Machine-learning estimates for real and hypothetical materials (not first-principles results):

| Compound | Symmetry | Case | Theory | Remark | Result |
|---|---|---|---|---|---|
| Mg5CdO6 | C2/m | Co on Mg's site, in the growth that favours it most | ML-r2SCAN with HSE06 band edges | further charges may be stable | formation energy with Fermi level at valence band top (charge 0) 0.14 eV |
| MgHfSe | No. 30 | - | ML-r2SCAN+rVV10 | - | reflectance (650 nm) 45.5 % |
| TiBSbPd2Au2 | No. 194 | - | ML-r2SCAN+rVV10 | - | density 11.6 g/cm³ |
| Y2Cr3IrPtSe12 | No. 12 | - | ML-r2SCAN+rVV10 | - | reflectance (450 nm) 38.2 % |
| CsN3S2O4 | No. 14 | - | ML-r2SCAN shifted to the HSE06 gap | - | efficiency of an ideal solar cell 0.5 μm thick by direct absorption 0.1 % |
| SrNiAl4 | No. 51 | - | ML-r2SCAN | - | mean interband ε2 from 800 to 2500 nm 26.0 |
| Y2RuO6 | No. 61 | T = 300 K | ML-r2SCAN | - | lattice thermal conductivity in 100 nm grains 2.47 W/(m K) |
| Li2CaTiF8 | No. 82 | - | ML-r2SCAN | - | largest clamped film e31f 0.174 C/m² |
| CaPd4Sb2 | P42/mnm | - | ML-r2SCAN | - | universal anisotropy index 0.56 |
| Ni2TiSi | No. 194 | - | ML-r2SCAN | - | lowest plasmon 17.6 eV |
| Sc6AlInRh2S14 | No. 1 | - | ML-r2SCAN | - | hole density of states mass 4.7 m_e |
| Te4SO | No. 4 | T = 300 K | ML-r2SCAN+rVV10 | - | isochoric heat capacity 1.39 MJ/(m³ K) |